Estimated by a model fitted to DFT

[ML-r²SCAN+rVV10] tetragonal InGaP2(112) [zincblende (110)]/cubic AlP(110) interface: interfacial work of separation = 2.11 J/m^2
[ML-r²SCAN+rVV10] P-3m1 SrMg2Sb2(0001) on Pnma SrHfO3(010): interfacial work of separation = 1.25 J/m^2